Machine-learning estimates for materials that may not exist (not calculations):

formula & space group & case & theory & migration barrier Em [eV] \\
\hline
Ge3O4 & P21/c & O migration by the vacancy mechanism, charge: -2, path: the easiest & ML-HSE06 on a learned potential's paths & 0.8 \\
tetragonal V₅Ge₃ & I4/mcm & migration of the vanadium vacancy, path: the easiest & ML-r²SCAN on a learned potential's paths & 1.0 \\
C2H24Co2N22O8 & P-1 & C migration by the vacancy mechanism, charge: 1, path: the easiest & ML-r²SCAN+rVV10 on a learned potential's paths & 1.9 \\
MgHfO3 & R3c & Mg migration by the interstitial mechanism, charge: 2, path: the easiest & ML-HSE06 on a learned potential's paths & 2.2 \\
monoclinic Pt₃Ir₂Ni₄ & C2/m & migration of the Ni vacancy, path: the easiest & ML-r²SCAN on a learned potential's paths & 1.3 \\
orthorhombic Hf₂Ca₃O₇ & Cmcm & diffusion of interstitial O, path: the easiest & ML-r²SCAN on a learned potential's paths & 1.1 \\
hexagonal NiCaO₃ & P6₃/mmc & migration of the O vacancy, ion charge: -2, path: the easiest & ML-r²SCAN+U on a learned potential's paths & 1.3 \\
tetragonal GaCoGe & P4/nmm & diffusion of interstitial Ga, path: the easiest & ML-r²SCAN on a learned potential's paths & 0.5 \\
monoclinic KC₂N₃ & P2₁/c & diffusion of interstitial N, path: the easiest & ML-HSE06 on a learned potential's paths & 0.6 \\
monoclinic HfTb₂Li₂Se₆ & C2/m & diffusion of interstitial Li, ion charge: 1, path: the easiest & ML-HSE06 on a learned potential's paths & 0.6 \\
orthorhombic GaEu₂Sr₂ & Fdd2 & diffusion of interstitial Eu, path: the easiest & ML-r²SCAN on a learned potential's paths & 0.6 \\
monoclinic AlSmCa₃O₆ & Cm & diffusion of interstitial Ca, ion charge: 2, path: the easiest & ML-HSE06 on a learned potential's paths & 0.5 \\
rhombohedral IrInO & R-3 & migration of the O vacancy, path: the easiest & ML-r²SCAN on a learned potential's paths & 1.9 \\
trigonal CoYSeO₆ & P312 & migration of the Y vacancy, ion charge: 3, path: the easiest & ML-r²SCAN+U on a learned potential's paths & 3.1 \\
tetragonal GaPt₅Ti & P4/mmm & diffusion of interstitial Ti, path: the easiest & ML-r²SCAN on a learned potential's paths & 1.9 \\
monoclinic MoNiO₄ & P2/c & migration of the Ni vacancy, ion charge: 2, path: the easiest & ML-HSE06 on a learned potential's paths & 1.8 \\